The reference value for the ML-estimated atomic volume of SeOsH6C3O3 (P-1, No. 2) is 11.47 Å^3.
The reference value for the ML-estimated atomic volume of Bi2W3C2N4O10 is 14.03 Å^3.
The reference value for the ML-estimated atomic volume of CdGaCl3 is 26.8 Å^3.